# ML estimates for materials that may not exist (not simulated directly)

Formula & Symmetry & System & Method & Remark & Result \\
\hline
K2Th2Se5 & Cmce & - & ML-r²SCAN+rVV10 & - & m_h* 0.85 m0 \\
ScTi2N2 & P63/mmc & (10-12) surface & ML-PBEsol & - & E_surf 2.10 J/m^2 \\
Pnma TiB(001) on P63mc CdS(10-10) & - & - & ML-r²SCAN+rVV10 & this method failed a lab check & work of separation (WoS) 2.10 J/m^2 \\
cubic Co & Fm-3m, No. 225 & dilute solid solution of tungsten & ML-r²SCAN & - & ΔH_sol (elemental solute reference) 0.47 eV \\